Machine-learning estimates, not calculations

Within ML-predicted r2SCAN+rVV10, NbTe₄(110) [P4/mcc] deposited on MgB₂(10-10) [P6/mmm] is found to have a separation work of 1.18 J/m².
I41/amd YSi2(103) on Pm-3m HoMg(100) was studied in ML-predicted r2SCAN+rVV10, where its separation work equals 2.48 J/m².
Within ML-predicted r2SCAN+rVV10, Pm-3m TmIn3(110) on Ibam Ba2ZnAs2(010) (remark: this method failed a lab check: work of separation) is found to have a separation work of 0.87 J/m².
Within ML-predicted r2SCAN+rVV10, PbO(001) covered by Mo(110) (remark: this method failed a lab check: a work of adhesion's change between two substrates) is found to have an ideal work of separation (W_sep) of 0.96 J/m².
Within ML-predicted r2SCAN+rVV10, Pd(111) on ZnTiO3(0001) (ilmenite structure) (remark: this method failed a lab check: a work of adhesion's change between two substrates) is found to have an ideal work of separation (W_sep) of 1.26 J/m².
Within ML-predicted r2SCAN+rVV10, Er(10-10) [P6₃/mmc] deposited on K₃OI(100) [Pm-3m] (remark: this method failed a lab check: work of separation) is found to have a separation work of 1.47 J/m².
Hf(0001) [P6₃/mmc] deposited on VRh₃(110) [Pm-3m] was studied in ML-predicted r2SCAN+rVV10, where its separation work equals 5.27 J/m².
Within ML-predicted r2SCAN+rVV10, Zr(10-11) [P6₃/mmc] deposited on SbI₃(0001) [R-3] (remark: this method failed a lab check: work of separation) is found to have a separation work of 1.96 J/m².
P63/mmc Ta2AlC(0001) on Pn-3m Cu2O(111) was studied in ML-predicted r2SCAN+rVV10 (remark: this method failed a lab check: work of separation), where its separation work equals 3.73 J/m².
Within ML-predicted r2SCAN+rVV10, Ti₃Al(0001) [P6₃/mmc] deposited on RbLuO₂(0001) [R-3m] (remark: this method failed a lab check: work of separation) is found to have a separation work of 0.48 J/m².
Within ML-predicted r2SCAN+rVV10, TaO₂(101) [P4₂/mnm] deposited on CaTiO₃(001) [Pnma] (remark: this method failed a lab check: work of separation) is found to have a separation work of 1.55 J/m².
Within ML-predicted r2SCAN+rVV10, LaCuOSe(102) [P4/nmm] deposited on PtAs₂(100) [Pa-3] is found to have a separation work of 0.85 J/m².